Estimates, from a fitted model

For each compound: ML-estimated transverse sound velocity [km/s]; ML-estimated Debye temperature [K]
Sr2BS, 2.65 268
Mg3SiNiO6, 4.62 719
Ti0.91La0.09O2, 4.07 599
TiH4, 3.70 594
TlSbTeSe2, 1.40 141
BaCuSb, 2.30 250
RbTl2I3, 1.07 98.1
AgSnCuS3, 1.98 228
Hf0.8Zr0.2C0.97, 4.07 581
ZrCrFe, 2.81 370
TmSbPt, 2.33 259
Zr1.86Hf0.14O0.98S3.02, 2.87 325
YVAu, 2.12 242
Rh3C, 2.90 381
Mn1.071Ag0.0192Cu0.0008Zn0.009Te, 1.86 190
K3Li2In, 1.57 153
Pnnm Al4Se3, 2.77 319
C2/c Cs2SiAg2S4, 1.52 162
Ti3V, 2.50 284
YB6Ru12, 3.45 449
Na6Te4Zn, 1.72 190
P21/c Lu9H8S, 2.21 281
F-43m LuNi0.5Co0.5Sb, 2.44 286
SiPt3, 1.96 253